formula & symmetry & functional & estimated energy band gap [eV] \\
\hline
AuAsF₆ & C2/c, No. 15 & ML-HSE06 & 3.3 \\
K₂TlPaTe₄ & P2/m, No. 10 & ML-HSE06 & 1.0 \\
Mn₂VS₆ & R3̄, No. 148 & ML-HSE06 & 0.0 \\
Ag₃GaS₃ & P2₁/c, No. 14 & ML-HSE06 & 1.6 \\
RbKZrBr₆ & P3̄1c, No. 163 & ML-HSE06 & 4.2 \\
Fe₂SiGeTe₈ & P2/m, No. 10 & ML-HSE06 & 0.0 \\
AcOI & P4/nmm, No. 129 & ML-HSE06 & 4.8 \\
LiAlSe₂ & I4̄2d, No. 122 & ML-HSEsol & 3.9 \\
Ba₃As₄O₉ & R3, No. 146 & ML-HSE06 & 4.3 \\
BaN2Ni2 & Pnma & ML-HSE06 & 0.7 \\
Rb2ZrBr2Cl4 & C2/m & ML-HSE06 & 4.3 \\
Cs₃Mg(CO₃)(PO₄) & P2₁/m, No. 11 & ML-HSE06 & 6.0 \\